Values estimated by a neural network for materials that may not exist (not calculations)

With ML-r2SCAN+U+rVV10, we obtain for FeOF2 in Immm a density of 3.62 g/cm³.